A fitted model's guesses for known or invented materials (not simulated directly)

With ML-r²SCAN, we obtain for crystalline Nb3ZrN4 on amorphous ZrO2 (remark: a learned potential made the glass) a rigid work of separation of 2.32 J/m^2.
With ML-r²SCAN, we obtain for CaCr2CuO8 [P-1] an electronic dielectric permittivity εel (r2SCAN meta-GGA) of 4.61.
With ML-PBEsol, we obtain for La₃Cu₇C₈ [P6₃mc, #186] a K0 of 138 GPa.
Calculations on Te3Si4 [C2] with ML-r2SCAN+rVV10 yield an estimated electronic band gap of 0.54 eV.
With ML-r²SCAN, we obtain for the (110) face of Na₃Au₃As₂O₆ [I4̄3m, #217] a valence band maximum below the vacuum level of 4.99 eV.
Calculations on Ni₁₄B₂Te₇Mo₇ [Pnma, #62] with ML-r2SCAN, from the Fermi surface yield a ⟨ωp⟩ of 1.69 eV.
Calculations on the (001) face of Na₄Hg₃S₅ [Pnma, #62] with ML-r²SCAN yield a valence band maximum below the vacuum level of 4.65 eV.
Calculations on Nb₂Fe₄Al₃ [P3̄m1, #164] with ML-r²SCAN yield a K0 of 146 GPa.
Calculations on Ac₂CuOsO₈ [P1̄, #2] with ML-r²SCAN yield an isotropic average of the lattice thermal conductivity tensor at 300 K without isotopic disorder (phonon Boltzmann equation, r2SCAN meta-GGA) of 3.8 W/mK.
Calculations on the interface of AgNbO₃ with CaHf₀.₂₅Sn₀.₇₅O₃ (substrate: PbSn₀.₅Ti₀.₅O₃(001)) with an ML model of a dielectric-dependent hybrid + SOC (remark: this method failed a lab check) yield a barrier height for electrons going from AgNbO₃ to CaHf₀.₂₅Sn₀.₇₅O₃ of 1.86 eV.
With ML-r²SCAN, we obtain for the Vac_Ni⁰ defect in La₃NiGaTe₇ [P6₃, #173] (Ni-rich) a formation energy E_f of 0.69 eV.
Calculations on CaB12H12 [C2/c] with ML-r2SCAN and HSE06 yield an ε(0) of 4.90.
Calculations on SrZnTeO5 [C2/c] (at 300 K) with ML-r2SCAN+U yield a κL (isotopically pure) of 3.8 W/mK.
With ML-r2SCAN+rVV10, we obtain for AuSn2GeTe4 [P2/m] a heat of formation of -0.13 eV atom⁻¹.
Calculations on Cs₈ScO₄ [F4̄3m, #216] with ML-r²SCAN yield an estimated electronic band gap of 0.00 eV.
Calculations on Cl and Nb on each other's sites in NbOBr2Cl [P-421m] (charge: 0) with ML-r²SCAN yield a site-exchange energy for two neighboring atoms of 5.18 eV.